1. P63mc CuI(11-20) on P-62m SrAs(10-10): ML-r2SCAN+rVV10 with HSE06 band edges CBO (film − the substrate) 1.18 eV